Machine-learning estimates, not calculations

crystal	symmetry	system	theory	result
zinc-blende GaSb	F-43m	Ga on Sb's site next to Sn on Ga's site	surrogate HSE06 hybrid DFT	pairing energy (isolated defects minus complex) for Ga(Sb)′ + Sn(Ga)• → (Ga(Sb)–Sn(Ga))× 0.66 eV
zircon-type ZrSiO4	-	complex of a nitrogen-on-oxygen substitution and a tin-on-zirconium substitution	ML-HSE06 hybrid DFT	pairing energy (isolated defects minus complex) for neutral pair from neutral constituents 0.27 eV
romarchite (SnO)	-	complex of a silicon-on-oxygen substitution and a fluorine interstitial defect	ML-estimated HSE06 hybrid DFT	pairing energy (isolated defects minus complex) for n-type limit, EF = Ec 0.68 eV
InP	-	complex of a fluorine-on-phosphorus substitution and a hydrogen interstitial defect	ML-HSE06 hybrid DFT	pairing energy (isolated defects minus complex) for F(P)•• + H(i)• → (F(P)–H(i))••• 0.13 eV
HfSiO4	#141	complex of a tin-on-silicon substitution and a copper interstitial defect	estimated HSE06 hybrid DFT	pairing energy (isolated defects minus complex) for neutral pair from neutral constituents 1.08 eV
cubic BAs	#216	complex of a zirconium-on-boron substitution and a potassium interstitial defect	estimated HSE06 hybrid DFT	pairing energy (isolated defects minus complex) for neutral pair from neutral constituents 0.13 eV
tetragonal GeO2	-	complex of a germanium-on-oxygen antisite and a vacant oxygen site	ML-estimated HSE06 hybrid DFT	pairing energy (isolated defects minus complex) for Ge(O)•••• + Va(O)•• → (Ge(O)–Va(O))•••••• -1.38 eV
ferroelectric orthorhombic HfO2	-	complex of a tellurium-on-oxygen substitution and a vanadium interstitial defect	surrogate HSE06 hybrid DFT	pairing energy (isolated defects minus complex) for Te(O)•••• + vanadium(i)••• → (Te(O)–vanadium(i))••••••• -1.43 eV
hexagonal La2O3	-	complex of a carbon-on-lanthanum substitution and a tungsten-on-lanthanum substitution	ML-estimated HSE06 hybrid DFT	pairing energy (isolated defects minus complex) for C(La)′ + W(La)• → (C(La)–W(La))× 1.59 eV
h-BN	-	complex of a beryllium-on-boron substitution and a silicon-on-nitrogen substitution	ML-predicted HSE06 hybrid DFT	pairing energy (isolated defects minus complex) for Be(B)′ + Si(N)× → (Be(B)–Si(N))′ 0.06 eV
quartz (SiO2)	#154	complex of a silver-on-silicon substitution and a nitrogen-on-oxygen substitution	ML-predicted HSE06 hybrid DFT	pairing energy (isolated defects minus complex) for Ag(Si)× + N(O)• → (Ag(Si)–N(O))• 3.97 eV
cubic Sc2O3	#206	complex of a germanium-on-scandium substitution and a tantalum-on-scandium substitution	ML-predicted HSE06 hybrid DFT	pairing energy (isolated defects minus complex) for n-type limit, EF = Ec 0.4 eV
HfZrO4	#7	complex of a beryllium-on-zirconium substitution and a fluorine-on-oxygen substitution, ordered alloy structure	ML-estimated HSE06 hybrid DFT	pairing energy (isolated defects minus complex) for Fermi level at the host's own trapped hole's level 0.44 eV
3C-SiC	-	complex of a nitrogen-on-carbon substitution and a beryllium interstitial defect	ML-predicted HSE06 hybrid DFT	pairing energy (isolated defects minus complex) for neutral pair from neutral constituents 0.33 eV
bixbyite In2O3	Ia-3	N on O's site next to Se on O's site	ML-predicted HSE06 hybrid DFT	pairing energy (isolated defects minus complex) for N(O)′ + Se(O)× → (N(O)–Se(O))′ 0.18 eV
MgO	-	complex of a lutetium-on-magnesium substitution and a titanium-on-magnesium substitution	ML-estimated HSE06 hybrid DFT	pairing energy (isolated defects minus complex) for Lu(Mg)• + Ti(Mg)•• → (Lu(Mg)–Ti(Mg))••• -0.85 eV